Output of a DFT surrogate for materials that may not exist.

Calculations on Y2Mo3Si4 (space group P21/c) with ML-DFT (r2SCAN) yield a shear modulus of 107 GPa.
Calculations on Al1 C4 V8 (space group C2/m, #12) with ML-DFT (r2SCAN) yield a shear modulus of 92 GPa.
Calculations on Be4 Mg3 O7 (space group Cm, #8) with ML-DFT (r2SCAN) yield a shear modulus of 94 GPa.
With ML-DFT (r2SCAN), we obtain for Co8 Hf3 V1 (space group Fmm2, #42) a shear modulus of 69 GPa.
Calculations on As4 Ca4 Ga1 Li1 (space group Cm, #8) with ML-DFT (r2SCAN) yield a shear modulus of 29.3 GPa.
With ML-DFT (r2SCAN), we obtain for SrCaAs2Ir (space group P4/mmm) a shear modulus of 30.6 GPa.
With ML-r2SCAN+rVV10, we obtain for Rb8Po4I21Br3 (space group P41212) a shear modulus of 5.8 GPa.
Calculations on VPt2 (space group Immm) with ML-DFT (r2SCAN) yield a shear modulus of 121 GPa.
Calculations on Mn1 Ta1 W1 (space group P2$_{1}$/m, #11) with ML-DFT (r2SCAN) yield a shear modulus of 105 GPa.
Calculations on ordered Cs$_{0.125}$K$_{0.75}$Na$_{0.125}$Ge$_{0.5}$Si$_{0.5}$ (space group Pbca, #61) with ML-DFT (PBEsol) yield a shear modulus of 8.9 GPa.
Calculations on Li2 Sc1 Si4 Zn4 (space group Immm, #71) with ML-DFT (r2SCAN) yield a shear modulus of 46.6 GPa.
With ML-DFT (r2SCAN), we obtain for Ba1 Pd2 Y1 (space group Pbcm, #57) a shear modulus of 18.6 GPa.